Approximate values from a learned model for known or invented materials (not first-principles results)

ML-DFT-r2SCAN run on Na3NiGe4Bi2Pd5 (P4/mmm) finished: MFA critical temperature Tc = 122 K
ML-DFT-HSE06 run on NaLa2CuW4O16 (P1) finished: ρ = 7.05 g/cm3
ML-DFT-r2SCAN run on Ba3InZr2O9 (P-3m1) finished: Fermi-level density of states = 0.422 per eV per atom
ML-r2SCAN+rVV10 run on RbTl2Mn2F6 (C2/m, monoclinic) finished: μ_0M_s = 0.003 T